Properties predicted by machine learning for materials that may not exist (not calculations):

Crystal & Space group & Theory & Static dielectric constant \\
\hline
CaCd2Cs6F18Sr3 & P-1 & ML-DFT (r2SCAN) & 8.6 \\
MgZn2P2 & Pmn21 & ML-DFT (r2SCAN) & 20.7 \\
Fr10Mg5Se4Te6 & Pc & ML-r²SCAN and r²SCAN+rVV10 & 8.8 \\
MnSe2Zn & R3m & ML-DFT (r2SCAN) & 9.1 \\